Output of a DFT surrogate (not calculations).

formula  functional  remark  work of interfacial separation [J/m²]
bcc Na(110)/rhombohedral YI3(0001) interface  ML-r2SCAN+rVV10  this method failed a lab check  0.30
monoclinic NbAs2(10-1)/CaCu5-type ThIr5(0001) interface  ML-r2SCAN+rVV10  this method failed a lab check  3.18
trigonal BaMg2As2(0001)/trigonal Se(10-10) interface  ML-r2SCAN+rVV10  this method failed a lab check  0.59
trigonal Se(10-10)/tetragonal AgGaS2(103) interface  ML-r2SCAN+rVV10  this method failed a lab check  0.38
cubic BaMoO3(100)/rhombohedral GaF3(0001) interface  ML-r2SCAN+rVV10  this method failed a lab check  2.05
hexagonal Sc5Si3(10-10)/tetragonal NbP(101) interface  ML-r2SCAN+rVV10  this method failed a lab check  3.47
cubic NaCl(110)/hexagonal MoS2(0001) interface  ML-r2SCAN+rVV10  this method failed a lab check  0.23
pyroxene-type BiGaO3(100)/cubic SrTe(100) interface  ML-r2SCAN+rVV10  this method failed a lab check  0.72
P-4m2 AlInAs2(112) [zincblende (110)] on Fm-3m LiF(100)  ML-r2SCAN+rVV10  this method failed a lab check  0.30
Fm-3m TaN(100) on I4/mmm Ba2ZnN2(001), fit 2  ML-r2SCAN+rVV10  this method failed a lab check  0.73
Pm-3m ErMg(100) on P63/mmc MoSe2(0001)  ML-r2SCAN+rVV10  this method failed a lab check  1.53
cubic RbH(100)/perovskite YScO3(110) interface  ML-r2SCAN+rVV10  this method failed a lab check  0.87